## Ni(001) on C-ended W2C(110) (ζ-Fe2N structure)
ML-r2SCAN+rVV10 results
remark: this method failed a lab check
separation work: 3.90 J/m^2

## KP$_{2}$PtRb (space group Cmcm), (110) surface
ML-r2SCAN+rVV10 results
γ$_{surf}$: 0.38 J/m^2